Surrogate-model predictions

estimated r2SCAN+rVV10 gives a hexagonal Sc5Si3(0001)/cubic Mg2Sn(111) junction (remark: this method failed a lab check: work of separation) a work of separation of 2.17 J/m². estimated r2SCAN+rVV10 gives Fm-3m RbCl(100) on P42/ncm AuBr(001) a work of separation of 0.16 J/m². estimated r2SCAN+rVV10 predicts that a tetragonal CoPt(100)/cubic Cu3TaSe4(110) junction (remark: this method failed a lab check: work of separation) has a work of separation of 1.73 J/m². estimated r2SCAN+rVV10 predicts that a hexagonal YGa2(10-11)/tetragonal CdSiAs2(110) junction (remark: this method failed a lab check: work of separation) has a work of separation of 1.42 J/m². estimated r2SCAN+rVV10 predicts that Sc(0001) on δ-MoN-structured MoN(10−10) (remark: this method has passed no lab check, and failed one on pairs that react) has a work of separation of 3.83 J/m². estimated r2SCAN+rVV10 gives a cubic Pd(110)/cubic ZnGa2O4(111) junction (remark: this method failed a lab check: work of separation) a work of separation of 2.43 J/m². estimated r2SCAN+rVV10 gives a rhombohedral Bi(01-12)/cubic Ir3Ge7(110) junction a work of separation of 1.25 J/m². estimated r2SCAN+rVV10 gives an orthorhombic PtSi(011)/hexagonal Ti3Al(20-21) junction a work of separation of 3.45 J/m². estimated r2SCAN+rVV10 predicts that a tetragonal HfH2(101)/tetragonal Ag2BaGeS4(100) junction (remark: this method failed a lab check: work of separation) has a work of separation of 0.88 J/m². estimated r2SCAN+rVV10 predicts that a cubic CaF2(110)/monoclinic LaTaO4(001) junction has a work of separation of 1.46 J/m². estimated r2SCAN+rVV10 gives a monoclinic TaSe3(10-2)/cubic C(100) junction (remark: this method failed a lab check: work of separation) a work of separation of 2.16 J/m². estimated r2SCAN+rVV10 predicts that Pb(111) on litharge-structured SnO(001) (remark: this method failed a lab check: a work of adhesion's change between two substrates) has a work of separation of 0.37 J/m². estimated r2SCAN+rVV10 gives I4/mmm Y2BiO2(103) on I4/mmm MoSi2(001) a work of separation of 1.59 J/m². estimated r2SCAN+rVV10 predicts that Pm-3m TbHg(100) on F-43m InAs(110) (remark: this method failed a lab check: work of separation) has a work of separation of 2.27 J/m². estimated r2SCAN+rVV10 predicts that a tetragonal Hf2Si(101)/rhombohedral RbSmO2(10-14) junction (remark: this method failed a lab check: work of separation) has a work of separation of 1.34 J/m². estimated r2SCAN+rVV10 gives a tetragonal TiGa3(001)/trigonal MgAl2C2(0001) junction (remark: this method failed a lab check: work of separation) a work of separation of 1.79 J/m². estimated r2SCAN+rVV10 predicts that I4/mcm V5Si3(100) on Fm-3m TaC(100) has a work of separation of 3.24 J/m². estimated r2SCAN+rVV10 gives a cubic KMgH3(110)/tetragonal CuInSe2(110) junction a work of separation of 0.98 J/m². estimated r2SCAN+rVV10 gives a cubic NbN(100)/hexagonal Co(10-11) junction a work of separation of 2.8 J/m². estimated r2SCAN+rVV10 gives Fd-3m NdMg2(111) on R-3c Al2O3(01-12) (remark: this method failed a lab check: work of separation) a work of separation of 1.7 J/m². estimated r2SCAN+rVV10 predicts that an orthorhombic Co2Si(101)/tetragonal MgF2(110) junction (remark: this method failed a lab check: work of separation) has a work of separation of 0.74 J/m². estimated r2SCAN+rVV10 predicts that a hexagonal Ta3AlC2(0001)/trigonal HfS2(0001) junction (remark: this method failed a lab check: work of separation) has a work of separation of 1.77 J/m². estimated r2SCAN+rVV10 predicts that a cubic V3Ge(110)/cubic BeS(110) junction (remark: this method failed a lab check: work of separation) has a work of separation of 2.49 J/m². estimated r2SCAN+rVV10 gives an orthorhombic AuSn4(010)/cubic V3Si(100) junction a work of separation of 2.56 J/m².